Predictions of a model fitted to DFT for possibly hypothetical materials (not first-principles results)

monoclinic Sm2MgSnO6 (P21/c) / ML-r2SCAN and HSE06 / total (electronic + ionic) dielectric constant: 16.7